These calculated values have been blurred a little, so none is exact

* monoclinic ZrO2, substitutional nitrogen on the oxygen sublattice beside a Hf_Zr substitution: approximate HSE06 binding energy (positive if they attract) (Hf_Zr(0) + N_O(+4) → Hf_Zr–N_O(+4)) -0.58 eV
* monoclinic HfO2 [P21/c], La in place of one Hf atom paired with a H atom at an interstitial site: approximate HSE06 defect-pair binding energy for La_Hf(-1) + H_i(-1) → La_Hf–H_i(-2) -0.06 eV